Ba3Y3Si4Ge4 [#139]; ML-DFT-r2SCAN; ρ0λ along the best axis 30.2 ×10⁻¹⁶ Ω m²